Surrogate-model predictions for materials that may not exist.

Q: What does ML-r²SCAN+D4 give for rhombohedral Zr2SBr2(0001) surface in R-3m, No. 166?
A: The work function φ is 3.64 eV.

Q: What does ML-r2SCAN meta-GGA give for tetragonal Ta2N4SnGe(102) surface in I4_1/amd, No. 141?
A: The work function φ is 4.22 eV.

Q: What does ML-r2SCAN meta-GGA give for monoclinic Ta2V2N3(201) surface in C2/m, No. 12?
A: The work function φ is 3.63 eV.

Task: estimate the ML-r2SCAN meta-GGA result for orthorhombic Mo2CrB2(221) surface in Pnnm, No. 58.
Answer: work function φ 4.69 eV

Task: estimate the ML-r2SCAN meta-GGA result for the (100) surface of ZrNiIn in Pmma.
Answer: work function φ 4.10 eV

Q: What does ML-r2SCAN meta-GGA give for tetragonal CaAg2Ga2(213) surface in I4/mmm, No. 139?
A: The work function φ is 3.70 eV.

Task: estimate the ML-r2SCAN meta-GGA result for hexagonal Tb2Mg3Pb3(11-22) surface in P6_3/mcm, No. 193.
Answer: work function φ 3.81 eV

Q: What does ML-r2SCAN meta-GGA give for rhombohedral ErAu3Al7(11-20) surface in R-3c, No. 167?
A: The work function φ is 4.24 eV.